README: all listed values are machine-learned estimates of what the stated method would give and should not be cited as calculations or measurements. Some random noise has been added.

For a Ca substitutional adjacent to an Y substitutional (Ca_Ge–Y_Ge) in α-germanium, we find the ML-HSE complex binding energy (neutral defects, > 0 is attractive) to be 2.2 eV.
Density functional theory with ML-HSE puts the association energy (neutral defects, energy cost of separating the pair) for a germanium–tungsten defect pair (Ge_Si–W_Si) in Si at -0.16 eV.
The ML-HSE prediction for the cumulative binding energy of a single BN2V defect in diamond-cubic germanium (Fd-3m) (remark: all defects neutral) is about 3.61 eV.
The capture energy (drop in energy on adding one neutral interstitial to the neutral cluster) for the complex formed when N at an interstitial site joins a complex of one vacancy and one Bi on adjoining lattice sites in diamond cubic Si (Fd-3m), according to ML-HSE, is 3.9 eV.
The ML-HSE result for the pair binding energy for neutral pair from neutral constituents (positive means attraction) of the complex formed by a substitutional Mn atom and a Zr interstitial in diamond-cubic Ge is about 2.6 eV.
The E<sub>bind</sub> for neutral pair from neutral constituents (positive = bound) that ML-HSE assigns to a nearest-neighbor Be<sub>Si</sub>–Be<sub>Ge</sub> pair in zinc-blende Si<sub>0.5</sub>Ge<sub>0.5</sub> (ordered alloy) is about 0.7 eV.
System: the chromium interstitial neighboring a carbon-on-germanium substitution in zinc-blende Si₀.₅Ge₀.₅ (chemically ordered alloy); functional: ML-HSE; binding energy E_b (neutral defects, > 0 is attractive): 0.35 eV.
With ML-HSE, the binding energy (positive if they attract) (between neutral defects) for a Sb-for-Si substitution complexed with a Fe-for-Si substitution in zinc-blende SiGe (alloy in an ordered configuration) is 1.5 eV.
We report the ML-HSE total complex binding energy (summed formation energies of the neutral constituents minus that of the neutral cluster) for the vacancy-dopant cluster TeSiV in diamond-cubic Ge (Fd-3m) as 2.61 eV.
The ML-HSE result for the association energy (energy released on pairing) for neutral defects of a complex of a Br substitutional on Ge and a vanadium substitutional on Si in zinc-blende SiGe (F-43m, ordered arrangement of the alloy atoms) is 2.0 eV.
The entry for a defect pair of a fluorine interstitial defect and hafnium replacing germanium in zinc-blende Si₀.₅Ge₀.₅ (an ordered alloy) records the ML-HSE E_bind for neutral defects (energy cost of separating the pair) as 1.5 eV.
ML-HSE binding energy (positive if they attract) (between neutral defects) for Cu on Ge's site next to H on Ge's site in diamond-cubic Ge (Fd-3m): 0.75 eV.
The ML-HSE value of the E$_{bind}$ for neutral defects (energy released on pairing) for a strontium–ruthenium defect pair (Sr$_{\mathrm{Si}}$–Ru$_{\mathrm{i}}$) in Si is 2.90 eV.
For the H-Nb pair (H_Ge–Nb_Ge) in diamond-cubic germanium, ML-HSE gives the complex binding energy (energy released on pairing) for neutral defects as 2.34 eV.
The table lists the ML-HSE E_bind (positive if bound) for neutral defects for the niobium-zinc pair (Nb_i–Zn_Ge) in α-germanium as 1.8 eV.
